Wherever a method is named below, the value is a machine-learned estimate of what it would give, not a calculation or measurement. Some random noise has been added.

If surrogate DFT-r2SCAN is used for an interstitial Zn atom placed at the a-SiO$_{2}$-on-Si (001) interface (remark: an idealized interface; a learned potential made the glass), the resulting segregation energy (dopant energy at the best interface site minus that inside the semiconductor) is -0.11 eV.
For the Fe interstitial at the interface that Si (111) forms with TiAl$_{2}$ (remark: an idealized interface), we find the surrogate DFT-r2SCAN segregation energy per dopant atom to be -2.4 eV.
If you need the interfacial segregation energy (energy at the preferred interface site, taking the semiconductor interior as zero) for a single Al atom replacing Ge at an interface site in the HfGe$_{2}$ (C49)/Ge (001) stack (remark: an idealized interface), surrogate DFT-r2SCAN gives -0.5 eV.
Method: surrogate DFT-r2SCAN; property: bulk-to-interface segregation energy; structure: a single Zn atom replacing Si at the buried interface of VIr-covered Si (001) (remark: an idealized interface); value: -2.00 eV.
Within the surrogate DFT-r2SCAN approximation, the interface segregation energy for a single Fe interstitial in the interfacial region of Ni$_{3}$Sb (relaxed from COD 1537947)/Si (111) (remark: an idealized interface) takes the value -1.6 eV.
